{"compound": "B5Sc3Sn", "space_group": "P-6m2", "method": "ML-r²SCAN", "formation energy from the elements [eV atom⁻¹]": -0.8}
{"compound": "CuLi7O16Si4Sr4", "space_group": "P-4", "method": "ML-r²SCAN", "estimated band gap Eg [eV]": 2.5}